compound & symmetry & system & functional & ionization potential [eV] \\
\hline
Sc2Si4O11 & P-1 & (001) surface, from the bulk band edges & ML-DFT-HSE06 & 8.78 \\
Sr2ScVO6 & P21/c & (010) surface, from the bulk band edges & ML-DFT-HSE06 & 7.28 \\
CsAuS$_4$ & P2/c, No. 13 & (110) facet, from the bulk band edges & ML-DFT-r2SCAN & 4.74 \\
V$_2$Se$_9$ & C2/c, No. 15 & (010) facet, from the bulk band edges & ML-r2SCAN+rVV10 & 5.17 \\
Tl$_2$Ta$_4$O$_{11}$ & C2/c, No. 15 & (010) facet, from the bulk band edges & ML-r2SCAN+rVV10 & 6.44 \\
Ca$_2$Si$_3$O$_8$ & C2/m, No. 12 & (201) facet, from the bulk band edges & ML-DFT-HSE06 & 7.62 \\
BeSiAsSb & Cc & (53-2) surface, from the bulk band edges & ML-DFT-HSE06 & 5.09 \\
Mg4ZnSe5 & P21 & (10-1) surface, from the bulk band edges & ML-DFT-HSE06 & 6.79 \\
NiCr$_2$O$_7$ & I4/m, No. 87 & (310) facet, from the bulk band edges & ML-DFT-HSE06 & 9.31 \\
C$_8$H$_{16}$Cl$_2$O$_2$Pt & C2/c, No. 15 & (100) facet, from the bulk band edges & ML-DFT-HSE06 & 5.82 \\
CaSc$_2$Te$_4$ & Pnma, No. 62 & (110) facet, from the bulk band edges & ML-r2SCAN+rVV10 & 5.25 \\
GaO & Imm2 & (010) surface, from the bulk band edges & ML-DFT-r2SCAN & 6.81 \\
Cu$_2$WO$_6$ & P$\bar{1}$, No. 2 & (11$\bar{1}$) facet, from the bulk band edges & ML-DFT-r2SCAN & 7.55 \\
Sr$_2$LaAg$_5$S$_6$ & P$\bar{1}$, No. 2 & (011) facet, from the bulk band edges & ML-DFT-HSE06 & 5.69 \\
Mg$_7$Zn$_5$O$_{12}$ & P4/mmm, No. 123 & (001) facet, from the bulk band edges & ML-r2SCAN+U & 4.70 \\
Ba2GeS3F2 & Pnma & (100) surface, from the bulk band edges & ML-DFT-HSE06 & 6.05 \\